Estimated by a model fitted to DFT

Within ML-predicted r²SCAN+rVV10, Mg(0001) in contact with CeO2(111) (fluorite structure) (remark: this method failed a lab check: a work of adhesion's change between two substrates) is found to have a work of separation of 1.69 J/m².

Within ML-predicted r²SCAN+rVV10, InP(110)/Cu2CdSiTe4(001) is found to have a work of separation of 0.56 J/m².

Ta2N(10-10)/Se(10-10) was studied in ML-predicted r²SCAN+rVV10 (remark: this method failed a lab check: work of separation), where its work of separation equals 3.17 J/m².

Within ML-predicted r²SCAN+rVV10, R-3m MoB2(01-12) on P-3m1 HfS2(0001) (remark: this method failed a lab check: work of separation) is found to have a work of separation of 1.16 J/m².